Machine-learning estimates, not calculations

formula & symmetry & system & method & remark & result \\
\hline
β-silicon nitride & P63/m, #176 & H at an interstitial site next to a P atom occupying a N lattice site & estimated HSE06 & shallow levels aren't counted & (+1/−1) defect level above the top of the valence band 3.29 eV \\
2H-tungsten disulfide & P63/mmc, #194 & Re atom occupying a W lattice site next to an Al atom occupying a W lattice site & ML-HSE06 & - & complex binding energy ((Al_W–Re_W)^-2 from Al_W^-3 + Re_W^+1, energy cost of separating the pair) 1.33 eV \\
zincblende silicon carbide & - & vanadium at an interstitial site next to a Pt atom occupying a C lattice site & estimated HSE06 & - & complex binding energy ((Pt_C–vanadium_i)^-1 from Pt_C^-1 + vanadium_i^0, energy cost of separating the pair) 2.39 eV \\
monoclinic zirconia & - & migration of the Se interstitial, q = +2 & ML-estimated HSE06 & - & migration barrier 2.57 eV \\
baddeleyite-type hafnium oxide & - & O self-interstitial next to a Te atom occupying an O lattice site & ML-predicted HSE06 & - & complex binding energy ((Te_O–O_i)^-2 from Te_O^0 + O_i^-2, energy cost of separating the pair) 0.83 eV \\
α-quartz silica & - & Zn atom occupying a Si lattice site next to a Mg atom occupying a Si lattice site & ML-HSE06 & - & complex binding energy ((Mg_Si–Zn_Si)^0 from Mg_Si^0 + Zn_Si^0, energy cost of separating the pair) 2.96 eV \\
germanium (Ge) & - & vacancy next to a H substitutional & surrogate HSE06 & - & complex binding energy ((H_Ge–V_Ge)^-2 from H_Ge^-3 + V_Ge^0 + h⁺, energy cost of separating the pair) 0.76 eV \\
rutile germanium dioxide & - & migration of the Al interstitial, q = +1 & ML-estimated r²SCAN & - & migration barrier 1.56 eV \\
2H-molybdenum disulfide & - & C atom occupying a Mo lattice site next to a Be atom occupying a Mo lattice site & estimated HSE06 & shallow levels aren't counted & (−2/−3) defect level below the bottom of the conduction band 0.33 eV \\
beta-gallium oxide & - & Mn at an interstitial site next to a B atom occupying a Ga lattice site & estimated HSE06 & shallow levels aren't counted & (+2/+1) defect level below the bottom of the conduction band 1.51 eV \\
ZnSe & F-43m & Pd migration by the interstitial mechanism, zinc-blende, charge 0 & ML-HSE06 & - & migration barrier 0.47 eV \\
zircon-type hafnium silicate & - & Ta atom occupying a Si lattice site next to a F atom occupying an O lattice site & ML-HSE06 & - & complex binding energy ((F_O–Ta_Si)^-3 from F_O^-1 + Ta_Si^-2, energy cost of separating the pair) 1.25 eV \\
gallium arsenide (GaAs) & - & H at an interstitial site next to a Sc atom occupying a Ga lattice site & ML-predicted HSE06 & - & complex binding energy (p-type limit, EF = Ev, energy cost of separating the pair) 0.25 eV \\
cubic diamond (carbon) & - & Fe at an interstitial site next to the C self-interstitial & estimated HSE06 & - & complex binding energy (p-type limit, EF = Ev, energy cost of separating the pair) 2 eV \\
rhombohedral yttrium oxyfluoride & - & migration of the Bi interstitial, q = +1 & estimated HSE06 & - & migration barrier 1.47 eV \\
zincblende zinc sulfide & - & migration of the Mo interstitial, q = 0 & ML-HSE06 & - & migration barrier 1.19 eV \\